tetragonal Li₂CdSnTe₄ (space group I-42m, no. 121) by ML-r²SCAN+rVV10 => c_V(298 K) 0.25 J/(g K)
hexagonal Zn₂Al₂Te₅ (space group P6₃/mmc, no. 194) by ML-r²SCAN+rVV10 => total magnetic moment per atom 0.00 Bohr magnetons per atom